# Properties predicted by machine learning for possibly hypothetical materials

[ML-r²SCAN+rVV10 with HSE06 band edges] Hg2BrF3 [R-3m], Hg(i) defect (remark: further charges may be stable): trap level Et − Ev (0/1+) = 2.17 eV
[ML-DD-RSH-CAM] KYTe2 [R-3m], Sc(Y) defect (remark: further charges may be stable): trap level Et − Ev (0/1+) = 0.01 eV
[ML-HSE] BaTi2O5 [Pnma], H(i) defect (remark: further charges may be stable): trap level Et − Ev (0/1+) = 3.81 eV
[ML-DD-RSH-CAM] MgGa2GeN4 [I-42m], C(N) defect (remark: further charges may be stable): trap level Et − Ev (0/1+) = 0.46 eV
[ML-HSE] ZnInAsTe [R3m], Sb(Te) defect (remark: further charges may be stable): trap level Et − Ev (0/1+) = 0.01 eV
[ML-DD-RSH-CAM] In2O3 [C2/m], Cr(In) defect (remark: further charges may be stable): trap level Et − Ev (0/1+) = 1.44 eV
[ML-DD-RSH-CAM] Y3AlO6 [Cmc21], Zr on Y's site (remark: further charges may be stable): trap level Et − Ev (0/1+) = 6.43 eV
[ML-DD-RSH-CAM] Ca2Pb3S3O14 [Pnma], O vacancy (remark: further charges may be stable): trap level Et − Ev (0/1+) = 3.07 eV
[ML-DD-RSH-CAM] Ta6Nb3Si2GeO18 [P1], Bi on O's site (remark: further charges may be stable): trap level Et − Ev (0/1+) = 0.65 eV
[ML-HSE] CdGa4As4Se [R3m], Sm(Cd) defect (remark: further charges may be stable; 4f levels left out): trap level Et − Ev (0/1+) = 1.12 eV
[ML-HSE] AgSbSeS [R3m], F on S's site (remark: further charges may be stable): trap level Et − Ev (0/1+) = 0.99 eV
[ML-r²SCAN with HSE06 band edges] Mg2Ti3O8 [P63mc], Nb(Ti) defect (remark: further charges may be stable): trap level Et − Ev (0/1+) = 3.62 eV
[ML-r²SCAN with HSE06 band edges] Rh2O3(II)-type Al2O3, S(O) defect (remark: further charges may be stable): trap level Et − Ev (0/1+) = 1.97 eV
[ML-HSE] orthorhombic Al2Mo3O12, H(i) defect (remark: further charges may be stable): trap level Et − Ev (0/1+) = 3.76 eV
[ML-r²SCAN+rVV10 with HSE06 band edges] ordered Mg0.5Zn0.5S [I-42d], S(Mg) defect (remark: further charges may be stable): trap level Et − Ev (0/1+) = 0.92 eV
[ML-r²SCAN with HSE06 band edges] RbTlSO4 [Cmcm], C(O) defect (remark: further charges may be stable): trap level Et − Ev (0/1+) = 2.31 eV